Rough figures, taken from calculations and perturbed at random

approximate r2SCAN gives La on the Y site paired with a Y vacancy in charge state -3 in bixbyite Y2O3 an energy barrier for diffusion (excluding formation) (in all three dimensions) of 2.89 eV.